Calculated results with some random noise added

Compound  Case  Method  Remark  Result
m-HfO2  single Zr atom replacing Hf next to Lu at a site normally held by Hf  approximate HSE06  -  binding energy of the -1 complex -0.05 eV
3C-SiC  Sn on the Si site paired with a Si vacancy carrying total charge -1, unpaired electrons: 1  approximate HSE06  The final single points moved r2SCAN's barrier by -0.13 eV, so it depends on the k-points, or on which electronic state a run finds; At the lowest form or the saddle a carrier is only weakly bound, and spreads over much of the supercell  kinetic barrier to long-range diffusion (in all three dimensions) 4.84 eV